Estimates for ideal, clean interfaces

{"formula": "Pm-3m MgPd(111) on P6222 NbGe2(0001)", "xc": "ML-r2SCAN+rVV10", "ideal work of separation [J/m2]": 2.93}
{"formula": "NdCd(100) [Pm-3m]/HfN(100) [Fm-3m] interface", "xc": "ML-r2SCAN+rVV10", "ideal work of separation [J/m2]": 1.78}
{"formula": "SrTl(100) [Pm-3m]/HfN(100) [Fm-3m] interface", "xc": "ML-r2SCAN+rVV10", "ideal work of separation [J/m2]": 1.43}
{"formula": "HfC(100) [Fm-3m]/RuO2(100) [P4_2/mnm] interface", "xc": "ML-r2SCAN+rVV10", "ideal work of separation [J/m2]": 2.12}
{"formula": "ScSb(100) [Fm-3m]/SrSnO3(010) [Pnma] interface", "xc": "ML-r2SCAN+rVV10", "remark": "this method failed a lab check: work of separation", "ideal work of separation [J/m2]": 2.05}
{"formula": "Fm-3m ThN(100) on Fm-3m BaF2(110)", "xc": "ML-r2SCAN+rVV10", "remark": "this method failed a lab check: work of separation", "ideal work of separation [J/m2]": 0.72}
{"formula": "HfRu(110) [Pm-3m]/Na3OCl(100) [Pm-3m] interface", "xc": "ML-r2SCAN+rVV10", "remark": "this method failed a lab check: work of separation", "ideal work of separation [J/m2]": 1.63}
{"formula": "Co2MnSi(111) [Fm-3m]/HfSe2(0001) [P-3m1] interface", "xc": "ML-r2SCAN+rVV10", "remark": "this method failed a lab check: work of separation", "ideal work of separation [J/m2]": 1.56}
{"formula": "TaP(101) [I4_1md]/PtSn2(111) [Fm-3m] interface", "xc": "ML-r2SCAN+rVV10", "ideal work of separation [J/m2]": 1.7}
{"formula": "Ni3Ge(100) [Pm-3m]/Hf3Ge2(110) [P4/mbm] interface", "xc": "ML-r2SCAN+rVV10", "ideal work of separation [J/m2]": 5.2}
{"formula": "TaIr3(111) [Pm-3m]/Zr(0001) [P6_3/mmc] interface", "xc": "ML-r2SCAN+rVV10", "ideal work of separation [J/m2]": 5.26}
{"formula": "NdGa2(0001) [P6/mmm]/InSiTe3(0001) [P-31m] interface", "xc": "ML-r2SCAN+rVV10", "remark": "this method failed a lab check: work of separation", "ideal work of separation [J/m2]": 1.92}